Surrogate-model predictions

Tl(0001) deposited on HfN(001)
functional: ML-r²SCAN+rVV10
remark: this method has passed no lab check, and failed one on pairs that react
reversible work per unit area to separate the interface into two free surfaces: 1.44 J/m2

Pmmn Cu3Ge(100) on P-31c Ti3O(0001)
functional: ML-r²SCAN+rVV10
work per unit area to separate the interface into two free surfaces: 3.78 J/m2

P4/mbm YB4(110) on Pm-3m FeCo(110)
functional: ML-r²SCAN+rVV10
work per unit area to separate the interface into two free surfaces: 3.94 J/m2

P-6m2 LiPd(10-11) on P63mc ZnO(10-10)
functional: ML-r²SCAN+rVV10
remark: this method failed a lab check: work of separation
work per unit area to separate the interface into two free surfaces: 1.79 J/m2

film of rhombohedral MoS₂(0001) on As₂O₅(100)
functional: ML-r²SCAN+rVV10
work per unit area to separate the interface into two free surfaces: 0.35 J/m2

film of MgS(100) on K₃Bi(0001)
functional: ML-r²SCAN+rVV10
work per unit area to separate the interface into two free surfaces: 0.31 J/m2

Pm-3m ScAl3(110) on Imma MgB7(010)
functional: ML-r²SCAN+rVV10
remark: this method failed a lab check: work of separation
work per unit area to separate the interface into two free surfaces: 2.8 J/m2

Sb(0001) deposited on Pd-terminated PdCoO₂(0001)
functional: ML-r²SCAN+rVV10
remark: this method has passed no lab check, and failed one on pairs that react
reversible work per unit area to separate the interface into two free surfaces: 2.61 J/m2

film of PtO₂(100) on SrMg₂N₂(0001)
functional: ML-r²SCAN+rVV10
work per unit area to separate the interface into two free surfaces: 2.45 J/m2

P-3m1 MgBr2(0001) on R3c Ag3AsS3(11-20)
functional: ML-r²SCAN+rVV10
work per unit area to separate the interface into two free surfaces: 0.21 J/m2

Pm-3m VIr3(111) on Pm-3m HfIr3(111)
functional: ML-r²SCAN+rVV10
work per unit area to separate the interface into two free surfaces: 6.33 J/m2

film of SrTl(111) on hexagonal NbN(101̄0)
functional: ML-r²SCAN+rVV10
work per unit area to separate the interface into two free surfaces: 1.52 J/m2

I41/amd Sn(110) on I4/mmm In(101)
functional: ML-r²SCAN+rVV10
work per unit area to separate the interface into two free surfaces: 1 J/m2

P-4m2 Si3Ge(110) [diamond structure (100)] on Amm2 BaTiO3(010)
functional: ML-r²SCAN+rVV10
work per unit area to separate the interface into two free surfaces: 1.34 J/m2

film of Ag₂F(101̄0) on GdSb(100)
functional: ML-r²SCAN+rVV10
work per unit area to separate the interface into two free surfaces: 1.93 J/m2

film of ErMg(110) on TaIr₃(100)
functional: ML-r²SCAN+rVV10
work per unit area to separate the interface into two free surfaces: 4.48 J/m2

film of NiGe(001) on Ru₂B₃(101̄1)
functional: ML-r²SCAN+rVV10
work per unit area to separate the interface into two free surfaces: 3.22 J/m2

Co(0001) deposited on ZrSi(111)
functional: ML-r²SCAN+rVV10
remark: this method has passed no lab check, and failed one on pairs that react
reversible work per unit area to separate the interface into two free surfaces: 3.51 J/m2

film of Zn(0001) on CuSe₂(001)
functional: ML-r²SCAN+rVV10
work per unit area to separate the interface into two free surfaces: 0.96 J/m2

film of trigonal SiO₂(101̄1) on trigonal GeO₂(101̄1)
functional: ML-r²SCAN+rVV10
work per unit area to separate the interface into two free surfaces: 3.43 J/m2

film of BaMg₂Sb₂(0001) on ZnSe(111)A
functional: ML-r²SCAN+rVV10
work per unit area to separate the interface into two free surfaces: 0.77 J/m2

film of HoMg(100) on TiTe₂(0001)
functional: ML-r²SCAN+rVV10
work per unit area to separate the interface into two free surfaces: 1.89 J/m2

film of TaAs(101) on SrBiO₃(101̄)
functional: ML-r²SCAN+rVV10
remark: this method failed a lab check: work of separation
work per unit area to separate the interface into two free surfaces: 2.94 J/m2

Pnma GeS(100) on R-3m MgCN2(11-20)
functional: ML-r²SCAN+rVV10
work per unit area to separate the interface into two free surfaces: 0.39 J/m2